Estimates, from a fitted model

For each compound: ML-estimated bandgap [electron volts]; ML-estimated formation enthalpy [eV per atom]; ML-estimated thermal conductivity [W/(m K)]; ML-estimated polycrystalline Young's modulus [GPa]; ML-estimated bulk modulus [GPa]
TmNi0.95Sr0.05O3 is 0.48, -2.6, 3.2, 200, 186
Sr2Hf0.7Zr0.3IrO6 (C2/m) is 0.9, -2.8, 2.3, 140, 175
Y2GeOsSO10 is 2.4, -2.4, 2.3, 120, 109
Sn0.05Se0.9In0.95S0.1 is 1.2, -0.59, 1.1, 42, 37.1
EuMo2P5O18 is 2.3, -2.5, 3.3, 90, 57
CsIn0.3Bi0.7S2 is 1.8, -0.9, 0.43, 33, 23.5
Cs3Eu3As3CO11 is 2.1, -2.3, 1.4, 48, 36.8
AuP2 is 1.0, -0.13, 2.7, 110, 94
Yb3Tl3Cr4Te12 is 0.23, -0.73, 0.73, 44, 36.3
MgSn0.5Ru0.5O6F2 is 2.3, -1.4, 2.4, 39, 23.2
Ru2MnS6 is 1.2, -0.68, 10, 220, 143
RbGaTe2 is 1.7, -0.8, 1.2, 26, 17.7
gold triiodide is 1.0, -0.06, 0.71, 18, 13.0
Zn0.3Cd0.7SnAs2 is 0.39, -0.18, 3.5, 69, 59
SeI4 is 1.2, 0.03, 0.62, 14, 9.8
Ag2IrO3 is 0.59, -0.53, 3.4, 73, 133
CsInS1.94Se0.06 is 3.3, -1.2, 0.9, 27, 23.9
Zr0.89Co0.11O2 is 3.5, -3.5, 4.0, 220, 190
InAs0.18Sb0.82 is 0.12, -0.17, 5.5, 58, 49.5
CoO4RbV is 1.9, -2.1, 1.9, 58, 45.7
EuZn3S4 is 2.6, -1.4, 2.2, 76, 61
CsPrGeO4 is 5.2, -2.7, 1.6, 80, 67
MnCo(BO3)2 (#148) is 2.0, -2.1, 7.2, 210, 160
Gd1.4Pr0.6Sn2O7 is 4.7, -2.9, 2.4, 220, 189